Learned estimates of DFT results for real and hypothetical materials (not first-principles results):

Sr<sub>11</sub>As<sub>4</sub>Te<sub>5</sub> (space group Cc) by ML-HSE06 hybrid DFT -> estimated E<sub>gap</sub> 2.02 eV
Pd<sub>2</sub>NiCo (space group P-6m2) by ML-r2SCAN meta-GGA -> G 68 GPa